We used a machine-learned model to estimate what the named method would give for every value below; these are not calculations or measurements. Some random noise has been added.

Here the segregation energy (energy change on moving the dopant from inside the semiconductor to its most stable interface site) for the Se-on-Si substitution at the interface that Si(001) forms with ZrCr2 (remark: an idealized interface) is given by ML-estimated r2SCAN as -2.11 eV.
The predicted segregation energy (energy change on moving the dopant from inside the semiconductor to its most stable interface site) for interstitial Ni sitting between the Cr3Si (A15) film and the Si(110) surface (remark: an idealized interface), using ML-estimated r2SCAN, is -1.7 eV.
Method: ML-estimated r2SCAN; property: best-site segregation energy (interface minus semiconductor interior); structure: substitutional C on the Si site at the interface that Si(110) forms with Gd3Si5 (remark: an idealized interface); value: -1.2 eV.
Based on ML-estimated r2SCAN, the segregation energy (negative when the best interface site is more stable than a site inside the semiconductor) for a substitutional Bi atom located at the Si(111)/Ta2Co (relaxed from COD 1524529) boundary (remark: an idealized interface) is estimated at -1.46 eV.
With exchange and correlation described by ML-estimated r2SCAN, the interfacial dopant segregation energy for a single P atom replacing Ge at the interface of NbSi2 (CrSi2 type) on Ge(110) (remark: an idealized interface) is -1.6 eV.
The entry for the Ti interstitial at the interface of Os on Si(001) (remark: an idealized interface) records the ML-estimated r2SCAN dopant segregation energy (best interface site relative to the semiconductor interior, negative if the interface is preferred) as -2.45 eV.
Turning to an extra Mo atom between lattice sites located at the Ge(001)/Li boundary (remark: an idealized interface), the ML-estimated r2SCAN energy of segregation (dopant at the optimal interface site minus dopant in the semiconductor) amounts to -2.1 eV.
For interstitial B at the interface of Si(111) with an overlayer of Ti3Ga (relaxed from COD 1523233) (remark: an idealized interface), the segregation energy per atom (most stable interface position minus a position inside the semiconductor) at the ML-estimated r2SCAN level of theory is about -2.9 eV.
In the ML-estimated r2SCAN description of an interstitial Nb atom placed at the LaB6-on-Si(001) interface (remark: an idealized interface), the best-site segregation energy (interface minus semiconductor interior) is about -2.19 eV.
The ML-estimated r2SCAN number for the bulk-to-interface segregation energy of the Mo interstitial at the RuO2/Si(110) interface (remark: an idealized interface) is about 0.19 eV.
We consider an extra Cu atom between lattice sites at the interface of amorphous Sc0.9Al0.1O1.5 on Si(001) (remark: an idealized interface; a learned potential made the glass), for which the ML-estimated r2SCAN energy of segregation (dopant at the optimal interface site minus dopant in the semiconductor) is -0.4 eV.
Within the ML-estimated r2SCAN approximation, the interfacial dopant segregation energy for a single Ni interstitial at the interface of Si(110) with an overlayer of Ta (bcc) (remark: an idealized interface) takes the value about -2.3 eV.
